Compound, Functional, Remark, Unrelaxed interfacial separation energy per unit area [J m⁻²]
"amorphous ZrO2/Sb3Al interface, with 4.5 O/nm² at the interface", ML-DFT-r2SCAN, a learned potential made the glass, 3.0